# Estimates from a network trained on simulations for materials that may not exist

crystal & symmetry & theory & result \\
\hline
CoRuSnAl & F-43m & ML-DFT (r2SCAN) & G 81 GPa \\
(001) PdTa$_{2}$ surface & P$\bar{4}$c2, #116 & ML-DFT (r2SCAN) & work function φ 4.5 eV \\